Machine-learning estimates, not calculations

Nb (Im3̄m), V_Nb-mediated Pd_Nb diffusion, bcc; ML-estimated r²SCAN; migration barrier: 1.28 eV